Sc-Pd-Cu-Be compound ScPd2CuBe2 (space group Cmmm) / ML-r²SCAN / electrical resistivity at 300 K 13.6 μΩ-cm
Mn-Ir compound MnIr3 (space group Pm-3m) / ML-PBEsol + spin-orbit coupling / electrical resistivity at 300 K 19.7 μΩ-cm